Machine-learning estimates, not calculations

We ran ML-r²SCAN on diffusion of interstitial P in 3C-SiC [No. 216] (q=+1) and found that its migration barrier is 1.86 eV.

We ran ML-predicted HSE on the (Sc_Al–Si_Al) defect complex in theta-Al2O3 [No. 12] (remark: shallow levels aren't counted) and found that its (+/-) CTL above the VBM is 5.91 eV.

We ran ML-HSE on the (Mg_Si–N_i) defect complex in low quartz (SiO2) and found that its complex binding energy (Mg_Si^+ + N_i^+ ⇌ (Mg_Si–N_i)^2+, isolated defects minus complex) is 2.7 eV.

When Se migration by the interstitial mechanism in ZnS [F-43m] (zinc-blende, charge -2) is calculated with ML-predicted HSE, the migration barrier is 0.99 eV.

When diffusion of interstitial Fe in polar orthorhombic HfO2 [No. 29] (q=+3) is calculated with ML-predicted r²SCAN, the migration barrier is 2.89 eV.

When diffusion of interstitial Mn in rutile GeO2 [No. 136] (q=+1) is calculated with estimated HSE, the migration barrier is 0.56 eV.

We ran ML-predicted HSE on the (Ag_Al–Ti_La) defect complex in rhombohedral perovskite LaAlO3 (remark: shallow levels aren't counted) and found that its (-/2-) CTL above the VBM is 3.58 eV.

When the (I_P–In_Ga) defect complex in GaP is calculated with estimated HSE, the complex binding energy (I_P^0 + In_Ga^0 ⇌ (I_P–In_Ga)^0, isolated defects minus complex) is 0.15 eV.

We ran estimated HSE on the (Ta_Hf–Na_i) defect complex in monoclinic ordered Hf0.5Zr0.5O2 [No. 7] (an ordered alloy) (remark: shallow levels aren't counted) and found that its (2+/+) CTL above the VBM is 4.46 eV.

When the (Li_Ga–O_i) defect complex in GaN is calculated with ML-predicted HSE, the complex binding energy (Li_Ga^0 + O_i^0 ⇌ (Li_Ga–O_i)^0, isolated defects minus complex) is 2.05 eV.

When Mg on Ga's site next to Zn on Ga's site in CuAu-I ordered InGaAs2 [P-4m2] (an ordered alloy) is calculated with estimated HSE, the complex binding energy (Fermi level at the valence band maximum, isolated defects minus complex) is -0.06 eV.

When the (Ca_In–F_i) defect complex in bixbyite In2O3 is calculated with ML-HSE, the complex binding energy (Ca_In^0 + F_i^0 ⇌ (Ca_In–F_i)^0, isolated defects minus complex) is 0.84 eV.